# A fitted model's guesses for known or invented materials (not calculations)

Task: estimate the ML-r2SCAN+rVV10 result for a neutral S vacancy (V_S) in Ba4Sr12LaSbS16 in I4/m, tetragonal (S-rich).
Answer: defect formation energy 5.3 eV

Task: estimate the ML-r2SCAN+rVV10 result for YInS3 in Ama2 (remark: without LO-TO splitting).
Answer: top optical phonon 352 cm-1

Task: estimate the ML-DFT (r2SCAN) result for CaNdAgSeS2 in Cmcm.
Answer: hole mass 1.0 m_e

Q: What does ML-r2SCAN+rVV10 with HSE06 band edges give for 1L HfSe2 on a Mo(111) electrode (remark: this method failed a lab check)?
A: The electron barrier is 0.2 eV.

Task: estimate the ML-DFT (r2SCAN) result for Ni3Pd12Zn in P4/mmm, tetragonal.
Answer: energy of formation -0.1 eV/atom

Q: What does ML-DFT (r2SCAN) give for Ga5As3Se3 in Cm?
A: The electronic permittivity is 9.

Task: estimate the ML-DFT (r2SCAN) result for ZrLa2Al5 in Fd-3m, cubic.
Answer: estimated band gap 0.0 eV

Q: What does ML-RPBE give for the NaNi34Zn23GaAs5 (001) surface in Cmmm, orthorhombic?
A: The adsorption energy of H by RPBE is -0.3 eV.

Q: What does ML-r2SCAN+rVV10 give for Im-3m Mo(100) on P-3m1 PtS2(0001) (remark: this method failed a lab check)?
A: The work of separation is 2.7 J/m².

Q: What does ML-r2SCAN with HSE06 band edges give for the Nb self-interstitial (Nb_i) in RbNb3O8 in Cmcm, orthorhombic (in the growth that favours it most) (remark: further charges may be stable)?
A: The formation energy with Fermi level in mid gap is -2.5 eV.

Task: estimate the ML-r2SCAN+U result for the BaCrP2Se7 (010) surface in P-1, triclinic (from the bulk band edges).
Answer: ionization energy 5.3 eV

Q: What does ML-DFT (r2SCAN) give for Ca8Mn2Co4Ni3 in P-3, trigonal?
A: The bulk modulus is 42 GPa.